interface between crystalline MoW and amorphous SiO2 | ML-r2SCAN (remark: a learned potential made the glass; this method failed a lab check) | effective work function 4.2 eV
rhombohedral NaSc2TaS6 in #148 | ML-r2SCAN | electron effective mass 1.2 electron masses
Pb3CdRu2O9 in C2/c, at 300 K | ML-r2SCAN | isotopically pure lattice thermal conductivity 1.2 W/(m K)
amorphous Si59Hf41 oxynitride with 28% N | ML-r2SCAN+rVV10 (remark: a learned potential made the glass) | density 5.5 g/cm³
Ti4O5 (101) (I4/m)/Cd2GeAs4 (100) (Pnma) contact, lattice match 3 | ML-r2SCAN+rVV10 with HSE06 band edges (remark: this method failed a lab check) | electron barrier 0.5 eV
monoclinic V15Ag4N4 in #14 | ML-r2SCAN | plasma frequency 1.6 eV
interface between CrFe and amorphous SiO2 | ML-r2SCAN (remark: a learned potential made the glass) | unrelaxed work of separation 1.7 J/m²
InGaAs2 (001) (P-4m2) [zincblende (100)] on a MoTe2 (001) (P21/m) substrate | ML-r2SCAN+rVV10 (remark: this method failed a lab check) | work of separation 0.4 J/m²
non-crystalline Al0.88P0.09Ca0.03Ox | ML-r2SCAN+rVV10 (remark: a learned potential made the glass) | formation energy -3.2 eV/atom
CuH8C5N17 in P21/c | ML-r2SCAN+rVV10 (remark: without LO-TO splitting) | highest zone-center phonon 3377 cm⁻¹
tetragonal ordered SrMgGe0.5Si0.5 in #99, Na_Mg center | ML-HSE06 (remark: further charges may be stable) | transition level above valence band (0/-1) 0.0 eV
monoclinic Ag2InTi(PO4)3 in #9 | ML-r2SCAN | mean lattice thermal conductivity with one isotope of each element at 300 K by the Boltzmann equation in r2SCAN 1.0 W/(m K)
cubic Sr3H11C13N3 in #204 | ML-r2SCAN | hole mass 3.2 m_e
interface between Cr (110) and SnO (001) | ML-r2SCAN+rVV10 with HSE06 band edges | electron barrier -0.2 eV
Sc2S3 in Fddd, Mn on Sc's site | ML-r2SCAN with HSE06 band edges (remark: further charges may be stable) | transition level above valence band (0/-1) 1.2 eV
TiS2/BiOCl monolayer | ML-r2SCAN+rVV10 | unrelaxed work of separation 0.2 J/m²